## MgAs4 in P21/c, Mg migration by the interstitial mechanism, charge: 2, path: the easiest
ML-r²SCAN on a learned potential's paths results
activation energy for migration: 0.60 eV

## monoclinic ZnHPTeO6 in No. 4, vacancy-mediated O self-diffusion, ion charge: -2, path: the easiest
ML-r²SCAN on a learned potential's paths results
activation energy for migration: 0.70 eV

## TlCd3Pb2Cl11 in Pnma, Pb migration by the vacancy mechanism, charge: 2, path: the easiest
ML-r²SCAN+rVV10 on a learned potential's paths results
activation energy for migration: 1.53 eV

## orthorhombic Sc4BS3 in No. 65, vacancy-mediated S self-diffusion, path: the easiest
ML-r²SCAN on a learned potential's paths results
activation energy for migration: 3.02 eV

## NiSi2O5 in Pbcn, Si migration by the vacancy mechanism, charge: 2, path: the easiest
ML-HSE06 on a learned potential's paths results
activation energy for migration: 1.95 eV

## trigonal Li2TaAsO6 in No. 156, vacancy-mediated Li self-diffusion, ion charge: 1, path: the easiest
ML-HSE06 on a learned potential's paths results
activation energy for migration: 1.09 eV

## Ca2FeSbO6 in P21/m, Ca migration by the vacancy mechanism, charge: 2, path: the easiest
ML-HSE06 on a learned potential's paths results
activation energy for migration: 2.48 eV

## CaZn3O4 in Cm, O migration by the vacancy mechanism, charge: -2, path: the easiest
ML-r²SCAN on a learned potential's paths results
activation energy for migration: 0.80 eV

## rhombohedral Na4Ta3SbO12 in No. 146, Na_i diffusion, ion charge: 1, path: the easiest
ML-r²SCAN on a learned potential's paths results
activation energy for migration: 0.61 eV

## hexagonal Zr2Fe3Rh in No. 194, Rh_i diffusion, path: the easiest
ML-r²SCAN on a learned potential's paths results
activation energy for migration: 0.81 eV

## cubic Ca6ZrO8 in No. 225, vacancy-mediated Ca self-diffusion, ion charge: 2, path: the easiest
ML-r²SCAN on a learned potential's paths results
activation energy for migration: 1.16 eV

## hexagonal HfRh2 in No. 180, vacancy-mediated Rh self-diffusion, path: the easiest
ML-r²SCAN on a learned potential's paths results
activation energy for migration: 1.23 eV

## orthorhombic ScFeAl4 in No. 51, Sc_i diffusion, path: the easiest
ML-r²SCAN on a learned potential's paths results
activation energy for migration: 0.80 eV

## rhombohedral Sc2Ni3Ge in No. 166, vacancy-mediated Ge self-diffusion, path: the easiest
ML-r²SCAN on a learned potential's paths results
activation energy for migration: 1.50 eV

## Ag2CdSnSe4 in Pmn21, Ag migration by the vacancy mechanism, charge: 1, path: the easiest
ML-r²SCAN on a learned potential's paths results
activation energy for migration: 0.61 eV

## triclinic HfZr3O8 in No. 2, vacancy-mediated O self-diffusion, ion charge: -2, path: the easiest
ML-HSE06 on a learned potential's paths results
activation energy for migration: 0.79 eV

## orthorhombic Mg2Cu3O5 in No. 65, vacancy-mediated Mg self-diffusion, ion charge: 2, path: the easiest
ML-HSE06 on a learned potential's paths results
activation energy for migration: 1.40 eV

## cubic BaSrHf2O6 in No. 225, vacancy-mediated O self-diffusion, ion charge: -2, path: the easiest
ML-HSE06 on a learned potential's paths results
activation energy for migration: 0.61 eV

## monoclinic CsRh3S5 in No. 12, S_i diffusion, path: the easiest
ML-r²SCAN on a learned potential's paths results
activation energy for migration: 0.59 eV

## ZnAl2SnN4 in I-42m, Zn migration by the interstitial mechanism, charge: 2, path: the easiest
ML-HSE06 on a learned potential's paths results
activation energy for migration: 1.13 eV

## tetragonal Ba7In4Mo3As6O34 in No. 112, vacancy-mediated Ba self-diffusion, ion charge: 2, path: the easiest
ML-r²SCAN+U on a learned potential's paths results
activation energy for migration: 1.97 eV

## triclinic Cs2Ba9Sn3I2O11 in No. 2, O_i diffusion, ion charge: -2, path: the easiest
ML-r²SCAN on a learned potential's paths results
activation energy for migration: 0.94 eV

## monoclinic Y2Ge2O7 (yttrium pyrogermanate) in No. 12, vacancy-mediated Y self-diffusion, ion charge: 3, path: the easiest
ML-HSE06 on a learned potential's paths results
activation energy for migration: 1.52 eV

## tetragonal Sr4GeSe2 in No. 122, vacancy-mediated Ge self-diffusion, ion charge: 2, path: the easiest
ML-HSE06 on a learned potential's paths results
activation energy for migration: 1.94 eV

## Mo3TcC2 in Cc, Tc migration by the vacancy mechanism, path: the easiest
ML-r²SCAN on a learned potential's paths results
activation energy for migration: 2.89 eV

## tetragonal Sn2WO4 in No. 132, vacancy-mediated O self-diffusion, path: the easiest
ML-r²SCAN on a learned potential's paths results
activation energy for migration: 0.80 eV

## hexagonal VAs2 (vanadium diarsenide) in No. 180, As_i diffusion, path: the easiest
ML-r²SCAN on a learned potential's paths results
activation energy for migration: 0.22 eV

## tetragonal Hg2ZnS3 in No. 85, vacancy-mediated Zn self-diffusion, ion charge: 2, path: the easiest
ML-r²SCAN+rVV10 on a learned potential's paths results
activation energy for migration: 1.26 eV

## pyrite-type platinum diarsenide, vacancy-mediated Pt self-diffusion, path: the easiest
ML-HSE06 on a learned potential's paths results
activation energy for migration: 3.06 eV

## orthorhombic SnSe (tin selenide) in No. 62, vacancy-mediated Sn self-diffusion, ion charge: 2, path: the easiest
ML-r²SCAN+rVV10 on a learned potential's paths results
activation energy for migration: 0.82 eV

## monoclinic V3Te4 in No. 12, vacancy-mediated Te self-diffusion, path: the easiest
ML-r²SCAN on a learned potential's paths results
activation energy for migration: 1.20 eV

## cubic CdZn7S8 in No. 216, S_i diffusion, path: the easiest
ML-r²SCAN on a learned potential's paths results
activation energy for migration: 0.46 eV